Approximate values from a learned model for possibly hypothetical materials:

ML-r2SCAN run on a-GeO2-Sc2O3 (molar ratio 77.3:22.7) (remark: a learned potential made the glass) finished: per-atom formation energy = -2.6 eV/atom
ML-r²SCAN with HSE06 band edges run on 6H-SiC(000-1) contacted by Ti3Ir (remark: this method failed a lab check) finished: Schottky barrier Φ_n = 0.8 eV
ML-HSE06 run on La4Al3Ag8B3O20 (P1) finished: estimated band gap = 1.2 eV
ML-r2SCAN run on MgZr4Cr5 (P4/mmm) finished: plasma energy = 3.1 eV
ML-r2SCAN run on VSnS (P2_13) finished: bulk elastic modulus = 79 GPa
ML-r²SCAN+U run on CrP2ReO6 (R3), at a temperature of 300 K finished: lattice contribution to thermal conductivity in the isotopically pure limit = 9 W/mK
ML-r2SCAN run on CaNi5Pt42 (C2/m) finished: E_f = -0.1 eV/atom
ML-r2SCAN run on CaSc2O4 (Cmcm) finished: high-frequency dielectric constant ε_∞ (r2SCAN) = 4.2
ML-r2SCAN run on Al, V at infinite dilution finished: solution energy relative to the elemental solute = -0.7 eV
ML-r²SCAN and r²SCAN+rVV10 run on CuP4H3CO9 (R3c) finished: optical permittivity ε_opt = 2.6
ML-r2SCAN run on Mg2SeCl2 (P-3m1), (0001) surface finished: ionization potential (IP) = 6.6 eV
ML-r²SCAN+rVV10 run on Y2PtSe4 (P42/mnm) finished: hole effective mass m_p* = 1.1 m_0